Calculated results with some random noise added

hafnon (hafnium silicate), N(O)–Si(Hf) center; approximate hybrid DFT (HSE06); binding energy of the complex for N(O) (q = +3) + Si(Hf) (q = 0) → (N(O)–Si(Hf)) (q = +3) (> 0 is attractive) 4.18 eV
m-hafnia, N(O)–S(O) center; approximate hybrid DFT (HSE06) (remark: a level of N_O–S_O may be missing); binding energy of the complex for N(O) (q = -1) + S(O) (q = +2) → (N(O)–S(O)) (q = +1) (> 0 is attractive) 1.73 eV
zinc oxide, Al(Zn)–Sn(Zn) center; approximate hybrid DFT (HSE06); binding energy of the complex for Al(Zn) (q = +1) + Sn(Zn) (q = +1) + e⁻ → (Al(Zn)–Sn(Zn)) (q = +1) (> 0 is attractive) 0.17 eV
diamond-cubic Ge [Fd-3m], Al on Ge's site next to P on Ge's site; approximate hybrid DFT (HSE06); binding energy of the complex for Fermi level at the valence band maximum (> 0 is attractive) 0.87 eV
4H-SiC [P63mc], S on C's site next to interstitial C; approximate hybrid DFT (HSE06); binding energy of the complex for S(C) (q = +2) + C(i) (q = -1) → (S(C)–C(i)) (q = +1) (> 0 is attractive) 1.24 eV
gallium nitride, Al(Ga)–Sn(Ga) center; approximate hybrid DFT (HSE06); binding energy of the complex for neutral defects (> 0 is attractive) -0.08 eV
rhombohedral LaAlO3 [R-3c], F on O's site next to a vacancy of La; approximate hybrid DFT (HSE06); binding energy of the complex for F(O) (q = +1) + V(La) (q = -1) → (F(O)–V(La)) (q = 0) (> 0 is attractive) 0.52 eV
monoclinic ZrO2 [P21/c], F on O's site next to Hf on Zr's site; approximate hybrid DFT (HSE06); binding energy of the complex for F(O) (q = +1) + Hf(Zr) (q = 0) → (F(O)–Hf(Zr)) (q = +1) (> 0 is attractive) 0.49 eV